At the ML-r2SCAN level, neutral V$_\text{Ge}$ in holmium copper germanide (HoCuGe) (space group No. 186) (Ge-rich) shows a defect formation energy of 3.51 eV.
According to ML-r2SCAN, neutral V$_\text{B}$ in titanium cadmium boride (Ti$_{2}$Cd$_{2}$B$_{3}$) (space group No. 166) (B-rich) has a defect formation energy of 2.57 eV.
At the ML-r2SCAN+rVV10 level, neutral V$_\text{S}$ in yttrium hafnium sulfide (Y$_{2}$Hf$_{3}$S$_{9}$) (space group No. 166) (S-rich) shows a defect formation energy of 4.20 eV.
According to ML-r2SCAN, neutral V$_\text{Sb}$ in Sb$_{2}$WTe$_{4}$ (space group No. 217) (Sb-rich) has a defect formation energy of 0.66 eV.
According to ML-r2SCAN+rVV10, neutral V$_\text{Br}$ in AlTeBr (space group No. 12) (Br-rich) has a defect formation energy of 3.07 eV.
At the ML-r2SCAN level, neutral V$_\text{O}$ in B$_{4}$Ta$_{2}$O$_{11}$ (space group No. 2) (O-rich) shows a defect formation energy of 5.76 eV.
According to ML-r2SCAN, neutral V$_\text{O}$ in Sn$_{4}$O(AsO$_{4}$)$_{2}$ (space group No. 14) (O-rich) has a defect formation energy of 2.91 eV.
At the ML-r2SCAN level, neutral V$_\text{Sn}$ in intermetallic Zr$_{4}$InSn$_{3}$ (space group No. 194) (Sn-rich) shows a defect formation energy of 2.64 eV.
At the ML-r2SCAN level, neutral V$_\text{W}$ in platinum tungsten silicide (Pt$_{2}$WSi) (space group No. 123) (W-rich) shows a defect formation energy of 0.68 eV.
According to ML-r2SCAN, neutral V$_\text{O}$ in Ti$_{2}$SO$_{6}$ (space group No. 162) (O-rich) has a defect formation energy of 2.83 eV.
At the ML-r2SCAN level, neutral V$_\text{Sc}$ in Sc$_{2}$GeS$_{4}$ (space group No. 227) (Sc-rich) shows a defect formation energy of 5.86 eV.
According to ML-r2SCAN, a neutral N vacancy in WSi2N4 (space group P-6m2) (N-rich) has a defect formation energy of 4.87 eV.
According to ML-r2SCAN, neutral V$_\text{O}$ in rubidium sodium lead oxide (Rb$_{3}$NaPbO$_{4}$) (space group No. 160) (O-rich) has a defect formation energy of 1.92 eV.
At the ML-HSE06 level, neutral V$_\text{S}$ in magnesium zinc sulfide (MgZn$_{2}$S$_{3}$) (space group No. 9) (S-rich) shows a defect formation energy of 4.12 eV.
According to ML-r2SCAN+rVV10, a neutral As vacancy in ZnIn6As4Se4 (space group F-43m) (As-rich) has a defect formation energy of 2.69 eV.
According to ML-r2SCAN+rVV10, neutral V$_\text{Te}$ in potassium mercury barium telluride (K$_{4}$HgBaTe$_{2}$) (space group No. 166) (Te-rich) has a defect formation energy of 4.23 eV.
At the ML-r2SCAN level, neutral V$_\text{W}$ in intermetallic Ti$_{3}$W (space group No. 223) (W-rich) shows a defect formation energy of 2.41 eV.
According to ML-r2SCAN, neutral V$_\text{Co}$ in intermetallic CoNi$_{3}$Ga$_{4}$ (space group No. 11) (Co-rich) has a defect formation energy of 0.27 eV.
At the ML-r2SCAN level, neutral v$_\text{Co}$ in intermetallic VMn$_{2}$Co$_{3}$ (space group No. 6) (Co-rich) shows a defect formation energy of 1.86 eV.
According to ML-r2SCAN, a neutral O vacancy in MgV2O6 (space group C2/m) (O-rich) has a defect formation energy of 3.48 eV.
At the ML-r2SCAN+rVV10 level, a neutral H vacancy in C8H8CdN6Se2 (space group P21/c) (H-rich) shows a defect formation energy of 2.14 eV.
According to ML-r2SCAN, neutral V$_\text{N}$ in BaSi$_{2}$PN$_{5}$ (space group No. 72) (N-rich) has a defect formation energy of 3.90 eV.
At the ML-r2SCAN level, neutral V$_\text{W}$ in intermetallic W$_{3}$Ga$_{4}$ (space group No. 123) (W-rich) shows a defect formation energy of 0.18 eV.
According to ML-r2SCAN, neutral V$_\text{Nb}$ in intermetallic NbCo$_{2}$Ir (space group No. 123) (Nb-rich) has a defect formation energy of 3.47 eV.
According to ML-r2SCAN, neutral V$_\text{Nb}$ in intermetallic Nb$_{3}$Fe (space group No. 223) (Nb-rich) has a defect formation energy of 2.83 eV.
At the ML-r2SCAN level, a neutral Ga vacancy in Mg6Pt2Ga (space group Immm) (Ga-rich) shows a defect formation energy of 1.15 eV.
At the ML-r2SCAN level, neutral V$_\text{Bi}$ in BiFeTeO$_{6}$ (space group No. 149) (Bi-rich) shows a defect formation energy of 7.34 eV.
According to ML-r2SCAN, neutral V$_\text{Na}$ in sodium nitrate (space group No. 161) (Na-rich) has a defect formation energy of 5.14 eV.
According to ML-r2SCAN, neutral V$_\text{N}$ in Hf$_{6}$Zr$_{9}$Be$_{6}$Zn$_{9}$N$_{5}$ (space group No. 166) (N-rich) has a defect formation energy of 4.56 eV.
At the ML-r2SCAN level, a neutral Al vacancy in ScAl7N8 (space group Cm) (Al-rich) shows a defect formation energy of 9.16 eV.
At the ML-r2SCAN level, a neutral Mo vacancy in MoAs2Se (space group P-1) (Mo-rich) shows a defect formation energy of 3.03 eV.
At the ML-r2SCAN level, neutral V$_\text{Rh}$ in intermetallic RhAg$_{2}$Ga$_{8}$ (space group No. 12) (Rh-rich) shows a defect formation energy of 2.35 eV.